Surrogate-model predictions for possibly hypothetical materials.

formula & symmetry & method & optical birefringence \\
\hline
monoclinic KSrY(BO$_{3}$)$_{2}$ & P2$_{1}$/m & ML-r²SCAN, of the electrons alone, at long wavelengths & 0.076 \\
monoclinic ScN$_{2}$F$_{3}$ & P2$_{1}$/m & ML-r²SCAN and r²SCAN+rVV10 & 0.193 \\
hexagonal Na$_{2}$LiAs & P6$_{3}$/mmc & ML-HSE06 & 0.111 \\
AgTeO4 & P21/c & ML-PBEsol+U & 0.565 \\